Machine-learning estimates, not calculations

ML-hybrid DFT (HSE06) predicts that a nearest-neighbor Al(Ga)–K(Ga) pair in zinc-blende GaP (F-43m, no. 216) has a pair binding energy for (Al(Ga)–K(Ga))^× from Al(Ga)^× + K(Ga)^× (energy cost of separating the pair) of 0.24 eV.

ML-estimated hybrid DFT (HSE06) gives vacancy-mediated N diffusion on the F sublattice in orthorhombic YF3 (q = +1) a migration barrier of 0.8 eV.

estimated DFT (r2SCAN) predicts that vacancy-mediated Cu diffusion on the C sublattice in rock-salt TaC has a migration barrier of 4.05 eV.

estimated hybrid DFT (HSE06) gives F on O's site next to Si on O's site in monoclinic HfO2 (P21/c) a pair binding energy for neutral defects (energy cost of separating the pair) of 2.76 eV.

estimated DFT (r2SCAN) predicts that Ag diffusing interstitially in rock-salt MgO (q = +2) has a migration barrier of 0.82 eV.

ML-estimated hybrid DFT (HSE06) gives a nearest-neighbor Li(Al)–Sb(Al) pair in sapphire (Al2O3) a pair binding energy for (Li(Al)–Sb(Al))^•• from Li(Al)^× + Sb(Al)^•• (energy cost of separating the pair) of 0.71 eV.

surrogate hybrid DFT (HSE06) predicts that a nearest-neighbor Li(Ti)–Se(O) pair in anatase TiO2 (I41/amd, no. 141) (remark: shallow levels aren't counted) has a (+3/+1) charge transition level above the VBM of 2.01 eV.

surrogate hybrid DFT (HSE06) predicts that a nearest-neighbor C(O)–Be(i) pair in tetragonal GeO2 (remark: shallow levels aren't counted) has a (+8/+6) charge transition level above the VBM of 0.39 eV.

ML-hybrid DFT (HSE06) gives a nearest-neighbor Ag(Zn)–P(O) pair in wurtzite ZnO (P63mc, no. 186) (remark: shallow levels aren't counted) a (−1/−2) charge transition level above the VBM of 2.46 eV.

ML-estimated hybrid DFT (HSE06) predicts that a nearest-neighbor F(O)–N(i) pair in monoclinic ZrO2 (P21/c, no. 14) (remark: shallow levels aren't counted) has a (+4/+3) charge transition level above the VBM of 0.89 eV.

ML-estimated hybrid DFT (HSE06) gives a nearest-neighbor Fe(i)–Li(i) pair in diamond-cubic Ge (Fd-3m, no. 227) (remark: shallow levels aren't counted) a (+2/+1) charge transition level above the VBM of 0.18 eV.

estimated DFT (r2SCAN) gives Ta migration by the vacancy mechanism in Si (Fd-3m) (diamond-cubic, on Si's site, paired with a vacancy of Si, charge -2) a migration barrier of 1.93 eV.

ML-predicted hybrid DFT (HSE06) predicts that B on Si's site next to Cr on Si's site in 4H-SiC (P63mc) has a pair binding energy for Fermi level in the middle of the gap (energy cost of separating the pair) of 0.13 eV.

ML-predicted hybrid DFT (HSE06) predicts that Cl on N's site next to interstitial Mn in wurtzite GaN (P63mc) (remark: shallow levels aren't counted) has a (+2/+1) charge transition level above the VBM of 2.75 eV.

estimated hybrid DFT (HSE06) predicts that I on N's site next to Te on N's site in β-Si3N4 (P63/m) (remark: shallow levels aren't counted) has a (+1/−1) charge transition level above the VBM of 4.54 eV.

ML-predicted hybrid DFT (HSE06) gives Co diffusing interstitially in hexagonal BN (q = 0) a migration barrier of 0.14 eV.

surrogate hybrid DFT (HSE06) gives Ca on Si's site next to O on N's site in Si2N2O (Cmc21) a pair binding energy for (Ca(Si)–O(N))′ from Ca(Si)′′ + O(N)^• (energy cost of separating the pair) of 3.32 eV.

ML-estimated DFT (r2SCAN) predicts that vacancy-mediated Lu diffusion on the Ir sublattice in fcc Ir has a migration barrier of 2.67 eV.

ML-predicted hybrid DFT (HSE06) gives a nearest-neighbor Cd(Hf)–Va(Zr) pair in ordered Hf0.5Zr0.5O2 (Pc, no. 7) (ordered arrangement of the alloy atoms) (remark: shallow levels aren't counted) a (0/−1) charge transition level above the VBM of 1.23 eV.

surrogate hybrid DFT (HSE06) gives a nearest-neighbor P(Al)–Va(Al) pair in wurtzite AlN (remark: shallow levels aren't counted) a (−1/−3) charge transition level below the CBM of 0.33 eV.

ML-predicted hybrid DFT (HSE06) predicts that a nearest-neighbor I(O)–C(i) pair in cuprite (Cu2O) (remark: shallow levels aren't counted) has a (+1/0) charge transition level above the VBM of 0.84 eV.

ML-estimated hybrid DFT (HSE06) gives a nearest-neighbor B(Si)–Cu(Si) pair in quartz (SiO2) (P3221, no. 154) (remark: shallow levels aren't counted) a (+1/0) charge transition level above the VBM of 0.17 eV.

ML-estimated hybrid DFT (HSE06) predicts that a nearest-neighbor Be(Mo)–Re(Mo) pair in 2H-MoS2 (P63/mmc, no. 194) (remark: shallow levels aren't counted) has a (−1/−2) charge transition level above the VBM of 0.9 eV.

ML-predicted DFT (r2SCAN) predicts that C diffusing interstitially in zinc-blende CdTe (q = -1) has a migration barrier of 0.73 eV.